formula & symmetry & method & remark & spin polarisation of current [%] \\
\hline
Be$_{12}$GdNbO$_3$ & R-3m, #166 & ML-DFT-r2SCAN & - & -6 \\
AlFeLa$_4$Pt$_{18}$ & P-6m2, #187 & ML-DFT-r2SCAN & - & 6 \\
PdCuSi & P4/nmm & ML-DFT-r2SCAN & - & 19 \\
CoAlSi & P1 & ML-DFT-r2SCAN & - & 20 \\
AuFe$_2$Mg & P4/mmm, #123 & ML-DFT-r2SCAN & - & 52 \\
Mn$_8$RhTe$_2$Ti & P1, #1 & ML-DFT-r2SCAN & - & 4 \\
Ir2AuSn & P4/m & ML-DFT-r2SCAN & - & 22 \\
Mn$_5$MoV$_4$ & P4/mmm, #123 & ML-DFT-r2SCAN & - & 26 \\
B$_2$Ni$_6$P & Immm, #71 & ML-DFT-r2SCAN & - & 12 \\
CrNiNIr & Pmm2 & ML-DFT-r2SCAN & - & 0 \\
TiCrMnSi & F-43m & ML-DFT-r2SCAN & - & -76 \\
Hf$_8$MoN$_7$Pt$_{28}$Ta$_2$ & Cm, #8 & ML-DFT-r2SCAN & - & -5 \\
TbSm3Co4P4 & Fmm2 & ML-DFT-r2SCAN & 4f moments left out & 21 \\
Cr$_5$S$_4$Te$_4$ & C2/m, #12 & ML-DFT-r2SCAN & - & 35 \\
Mn$_6$N$_2$SnTi & P4/mmm, #123 & ML-DFT-r2SCAN & - & 9 \\
CuMnP$_2$SbTi$_5$ & Pmmn, #59 & ML-DFT-r2SCAN & - & 5 \\